Estimated by a model fitted to DFT

{"formula": "orthorhombic LaRh (001) on top of cubic LiI (100)", "xc": "ML-r2SCAN+rVV10", "remark": "this method failed a lab check: work of separation", "work of separation [J/m²]": 0.63}
{"formula": "tetragonal MoO2 (101) on top of cubic ZnS (110)", "xc": "ML-r2SCAN+rVV10", "remark": "this method failed a lab check: work of separation", "work of separation [J/m²]": 0.73}
{"formula": "cubic LaCd (110) on top of orthorhombic YGe (010)", "xc": "ML-r2SCAN+rVV10", "work of separation [J/m²]": 1.83}
{"formula": "orthorhombic NiSi (011) on top of HfO2 (001) [Pbca]", "xc": "ML-r2SCAN+rVV10", "remark": "this method failed a lab check: work of separation", "work of separation [J/m²]": 1.52}